Formula	Functional	Remark	Density [g/cm³]
a-MgSiAlZrOx (Mg:Si:Al:Zr = 59:22:14:5)	ML-r2SCAN+rVV10	a learned potential made the glass	3.08
a-Zn–Sb–Te–S (18 at.% Zn, 21 at.% Sb, 22 at.% Te and 39 at.% S)	ML-r2SCAN+rVV10	a learned potential made the glass	4.58
a-Al-Si-O-N (cation ratio Al:Si = 55:45, N/(N+O) = 0.55)	ML-r2SCAN+rVV10	a learned potential made the glass	3.01
amorphous La40Fe40Ge20 oxide	ML-r2SCAN+rVV10	a learned potential made the glass	5.55
a-W-B-O-N (cation ratio W:B = 64:36, N/(N+O) = 0.27)	ML-r2SCAN+rVV10	a learned potential made the glass	5.97
Fe–Nb–Co–P amorphous alloy (63 at.% Fe, 21 at.% Nb, 5 at.% Co and 11 at.% P)	ML-DFT (r2SCAN)	a learned potential made the glass	7.75
amorphous Si43Ni45Y12	ML-DFT (r2SCAN)	a learned potential made the glass	5.93
a-Si–As–Te (11 at.% Si, 49 at.% As and 40 at.% Te)	ML-r2SCAN+rVV10	a learned potential made the glass	4.91
amorphous Ta50Al32Co18 oxide	ML-r2SCAN+rVV10	a learned potential made the glass	6.34
amorphous Sn61Ge33In6 oxide	ML-r2SCAN+rVV10	a learned potential made the glass	5.87
a-Ga–Sb–S (7 at.% Ga, 85 at.% Sb and 8 at.% S)	ML-r2SCAN+rVV10	a learned potential made the glass	5.83
amorphous Zr68Te24Ti8 oxide	ML-r2SCAN+rVV10	a learned potential made the glass	5.32
a-InAlSnZnOx (In:Al:Sn:Zn = 39:29:16:16)	ML-r2SCAN+rVV10	a learned potential made the glass	5.71
a-PAlYOx (P:Al:Y = 67:20:13)	ML-r2SCAN+rVV10	a learned potential made the glass	2.82
a-Ti–Mg–Al–N (47 at.% Ti, 22 at.% Mg, 13 at.% Al and 18 at.% N)	ML-DFT (r2SCAN)	a learned potential made the glass	3.51
amorphous Si47Se45Te8	ML-r2SCAN+rVV10	a learned potential made the glass	3.36